Estimated by a model fitted to DFT

Task: estimate the ML-r²SCAN+rVV10 result for P4/mmm TiAl(110) on P63/mmc InGaO3(0001) (remark: this method failed a lab check: work of separation).
Answer: ideal work of separation 2.53 J/m2

Q: What does ML-r²SCAN+rVV10 give for FeAl₃Si₂(110) (Pbcn) with a TaB(001) (Cmcm) overlayer?
A: The ideal work of separation is 4.05 J/m2.

Task: estimate the ML-r²SCAN+rVV10 result for Cu(111) deposited on rock salt-type TiC(001) (remark: this method has passed no lab check, and failed one on pairs that react).
Answer: ideal work of separation 2.45 J/m2

Q: What does ML-r²SCAN+rVV10 give for Rh(100) (Fm3̄m) with a VN(100) (Fm3̄m) overlayer?
A: The ideal work of separation is 3.23 J/m2.

Q: What does ML-r²SCAN+rVV10 give for InI(010) (Cmcm) with a Rb₂SnCl₆(110) (Fm3̄m) overlayer?
A: The ideal work of separation is 0.19 J/m2.

Q: What does ML-r²SCAN+rVV10 give for Ta₅Ge₃(110) (I4/mcm) with a TaSi₂(101̄1) (P6₄22) overlayer?
A: The ideal work of separation is 4.14 J/m2.

Task: estimate the ML-r²SCAN+rVV10 result for Pt(100) (Fm3̄m) with a Bi(011̄5) (R3̄m) overlayer.
Answer: ideal work of separation 2.69 J/m2

Q: What does ML-r²SCAN+rVV10 give for ZnTe(110) (F4̄3m) with a GeSb₂Te₄(0001) (R3̄m) overlayer?
A: The ideal work of separation is 0.2 J/m2.

Q: What does ML-r²SCAN+rVV10 give for CaGe₂O₅(010) (P1̄) with an YSi₂(001) (I4₁/amd) overlayer (remark: this method failed a lab check: work of separation)?
A: The ideal work of separation is 0.73 J/m2.

Task: estimate the ML-r²SCAN+rVV10 result for Pm-3m ZrRh3(111) on Pm-3m VIr3(111).
Answer: ideal work of separation 5.9 J/m2

Task: estimate the ML-r²SCAN+rVV10 result for ScN(100) (Fm3̄m) with a GdGaO₃(001) (Pnma) overlayer.
Answer: ideal work of separation 1.28 J/m2

Task: estimate the ML-r²SCAN+rVV10 result for Ar(111) (Fm3̄m) with a W₂C(101) (Pbcn) overlayer (remark: this method failed a lab check: work of separation).
Answer: ideal work of separation 0.21 J/m2

Task: estimate the ML-r²SCAN+rVV10 result for Bi(011̄2) (R3̄m) with a CuSe₂(010) (Pnnm) overlayer.
Answer: ideal work of separation 0.42 J/m2

Q: What does ML-r²SCAN+rVV10 give for HfO₂(001) (P4₂/nmc) with a TiSi₂(010) (Cmcm) overlayer (remark: this method failed a lab check: work of separation)?
A: The ideal work of separation is 2.31 J/m2.

Q: What does ML-r²SCAN+rVV10 give for K(110) deposited on β-NaFeO2-type LiGaO₂(100) (remark: this method failed a lab check: a work of adhesion's change between two substrates)?
A: The ideal work of separation is 1.14 J/m2.

Q: What does ML-r²SCAN+rVV10 give for YPt₂(111) (Fd3̄m) with a Be(0001) (P6₃/mmc) overlayer?
A: The ideal work of separation is 3.73 J/m2.

Task: estimate the ML-r²SCAN+rVV10 result for Li₃As(0001) (P6₃/mmc) with a ZrB₂(101̄1) (P6/mmm) overlayer (remark: this method failed a lab check: work of separation).
Answer: ideal work of separation 1.42 J/m2

Q: What does ML-r²SCAN+rVV10 give for Ir(111) (Fm3̄m) with a Ta₂N(112̄1̄) (P3̄1m) overlayer?
A: The ideal work of separation is 5.34 J/m2.

Task: estimate the ML-r²SCAN+rVV10 result for I4/m Ti4O5(001) on I-43d Cu15Si4(100).
Answer: ideal work of separation 1.98 J/m2

Q: What does ML-r²SCAN+rVV10 give for Fm-3m Pt(111) on P6422 TaSi2(10-10)?
A: The ideal work of separation is 4.69 J/m2.

Task: estimate the ML-r²SCAN+rVV10 result for ThTe(110) (Pm3̄m) with a Zr₂Si(101) (I4/mcm) overlayer.
Answer: ideal work of separation 2.2 J/m2

Task: estimate the ML-r²SCAN+rVV10 result for ZnCO₃(101̄4) (R3̄c) with a TiSi₂(111) (Fddd) overlayer (remark: this method failed a lab check: work of separation).
Answer: ideal work of separation 0.41 J/m2

Q: What does ML-r²SCAN+rVV10 give for Pm-3m NdHg(110) on I4/mmm In(110)?
A: The ideal work of separation is 1.52 J/m2.

Q: What does ML-r²SCAN+rVV10 give for R3m GeTe(11-20) on I4/mmm Bi2O2Te(112)?
A: The ideal work of separation is 0.53 J/m2.